Calculated results with some random noise added

approximate r2SCAN predicts that interstitially diffusing Br carrying total charge -1 in monoclinic HfO2 (remark: The r2SCAN search in 240 sites also met a path whose top is at only about 1.2 eV) has a kinetic barrier to long-range diffusion (within the (1 0 0) plane) of 1.43 eV.